These calculated values have been blurred a little, so none is exact

With approximate HSE06, we obtain for P in place of one Si atom next to the Si vacancy in 4H-SiC (remark: P_Si–v_Si can rearrange into a lower defect; v_Si(-4) may not be converged; v_Si can rearrange into a lower defect) a binding energy with the Fermi level at the conduction band's bottom of 2.38 eV.

Calculations on a F atom occupying an O site paired with La replacing a Zr atom in HfZrO4 (Pc) (an ordered alloy) with approximate HSE06 (remark: F_O–La_Zr(-2) has rearranged away from the named sites; the host may rearrange around F_O–La_Zr(-2)) yield a transition level for 0/-2 relative to the VBM of 5.34 eV.

With approximate HSE06, we obtain for substitutional Bi on the Si site as a nearest neighbour of Ni at an interstitial site in diamond cubic Si (Fd-3m) a binding energy with the Fermi level at mid-gap of -0.01 eV.

Calculations on the Ga vacancy in the first coordination shell of N substituting for O in crystalline InGaZnO4, with Ga and Zn ordered in rows with approximate HSE06 (remark: the host may rearrange around N_O–v_Ga(+2); the host may rearrange around N_O–v_Ga(+1)) yield a position of the +2/+1 level above the VBM of 1.95 eV.

With approximate HSE06, we obtain for one Li atom in an interstitial position with Al on the Hf sublattice as its nearest neighbour in monoclinic HfO2 (P21/c) an energy released by the reaction Al_Hf(0) + Li_i(+1) → Al_Hf–Li_i(+1) of 0.99 eV.

With approximate HSE06, we obtain for one C atom in place of a host Al atom as a nearest neighbour of N occupying one O site in sapphire (Al2O3) a binding energy for C_Al(+1) + N_O(-1) → C_Al–N_O(0) of 3.07 eV.

Calculations on the first-neighbour pair formed by a single Al atom replacing Zr and C on the O sublattice in monoclinic ZrO2 (P21/c) with approximate HSE06 yield a +2/+1 transition level relative to the CBM (downward) of 1.44 eV.

With approximate HSE06, we obtain for the Al_Ge-Al_Ge complex in rutile GeO2 a binding energy (positive if they attract) (Fermi level at the conduction band's bottom) of -0.42 eV.

Calculations on a complex of P replacing a Si atom and P in place of one Si atom in alpha-quartz SiO2 (P3221) with approximate HSE06 yield a binding energy for P_Si(+1) + P_Si(+1) → P_Si–P_Si(+2) of -1.13 eV.

Calculations on a nearest-neighbor pair of an O_i interstitial and an oxygen interstitial in bixbyite Y2O3 with approximate HSE06 yield a transition level for 0/-2 relative to the VBM of 2.3 eV.

With approximate HSE06, we obtain for a nearest-neighbor pair of an In atom occupying a Ga site and C on the N site in α-GaN a charge-neutral pair binding energy of 0.21 eV.

With approximate HSE06, we obtain for the nearest-neighbour pair of B at a site normally held by Si and Ti on the Hf sublattice in hafnon, HfSiO4 a binding energy (positive if they attract) (B_Si(0) + Ti_Hf(0) → B_Si–Ti_Hf(0)) of -0.1 eV.